Estimates for ideal, clean interfaces

Task: estimate the estimated r²SCAN+rVV10 result for the monoclinic CoGe(110)/cubic Ca(100) interface.
Answer: work of separation 2.3 J/m²

Q: What does estimated r²SCAN+rVV10 give for the hexagonal PtSn(10-11)/tetragonal ZrSiO4(100) interface (remark: this method failed a lab check: work of separation)?
A: The work of separation is 0.7 J/m².

Q: What does estimated r²SCAN+rVV10 give for I-42m Cu2WS4(001) on Ibam SiS2(010)?
A: The work of separation is 0.3 J/m².

Task: estimate the estimated r²SCAN+rVV10 result for the rhombohedral Ca2AsI(10-11)/monoclinic GdTaO4(010) interface.
Answer: work of separation 0.5 J/m²